# Properties predicted by machine learning for real and hypothetical materials

| Formula | Symmetry | Functional | Result |
|---|---|---|---|
| Al5RuO9 | P321 | ML-r2SCAN and HSE06 | low-frequency dielectric constant 10.8 |
| MnTe3(PO4)4 | Pm, No. 6 | ML-r2SCAN+U | electron effective mass 2.8 mₑ |